Surrogate-model predictions

Fd-3m ZrMo2(100) on P21/m ZrTe3(001) | ML-estimated r²SCAN+rVV10 | separation work: 2.5 J m-2
trigonal CaI2(0001)/rhombohedral KErS2(0001) | ML-estimated r²SCAN+rVV10 | separation work: 0.1 J m-2
Sr(001) on a BaO(001) substrate | ML-estimated r²SCAN+rVV10 (remark: this method failed a lab check: a work of adhesion's change between two substrates) | ideal work of separation (W_sep): 0.6 J m-2
monoclinic Ca3WO6(001)/monoclinic AlNbO4(001) | ML-estimated r²SCAN+rVV10 | separation work: 1.3 J m-2
cubic Bi2Ru2O7(111)/tetragonal NbPd3(101) | ML-estimated r²SCAN+rVV10 | separation work: 4.2 J m-2
Fm-3m TmN(100) on Fm-3m KF(100) | ML-estimated r²SCAN+rVV10 | separation work: 0.3 J m-2
tetragonal TiSb2(112)/cubic TlCl(110) | ML-estimated r²SCAN+rVV10 (remark: this method failed a lab check: work of separation) | separation work: 0.8 J m-2
tetragonal NbPd3(001)/orthorhombic Sb2S3(100) | ML-estimated r²SCAN+rVV10 (remark: this method failed a lab check: work of separation) | separation work: 2.4 J m-2
cubic YSe(100)/tetragonal ZnIn2Te4(100) | ML-estimated r²SCAN+rVV10 (remark: this method failed a lab check: work of separation) | separation work: 0.7 J m-2
cubic MgPd(110)/rhombohedral PrAlO3(10-14) | ML-estimated r²SCAN+rVV10 (remark: this method failed a lab check: work of separation) | separation work: 1.4 J m-2
hexagonal WSe2(0001)/rhombohedral InF3(11-20) | ML-estimated r²SCAN+rVV10 | separation work: 0.3 J m-2
P4/mmm TaRu(111) on Cmcm CrB(111) | ML-estimated r²SCAN+rVV10 | separation work: 4.6 J m-2
cubic SrMg(110)/tetragonal CuInSe2(101) | ML-estimated r²SCAN+rVV10 (remark: this method failed a lab check: work of separation) | separation work: 1.7 J m-2
cubic K3OI(100)/monoclinic MgWO4(110) | ML-estimated r²SCAN+rVV10 | separation work: 1.2 J m-2
Fm-3m Co(111) on P-3m1 La2O3(01-11) | ML-estimated r²SCAN+rVV10 (remark: this method failed a lab check: work of separation) | separation work: 1.3 J m-2
hexagonal PtSn(10-10)/orthorhombic Ir2Si(001) | ML-estimated r²SCAN+rVV10 | separation work: 2.9 J m-2